Values estimated by a neural network for real and hypothetical materials

## (100) tetragonal V-Mn-Pd compound V2MnPd9 surface (P4/mmm, No. 123)
ML-RPBE results
WF: 4.4 eV

## CaPt5Ge2 (Immm), (103) surface
ML-DFT-r2SCAN results
WF: 4.5 eV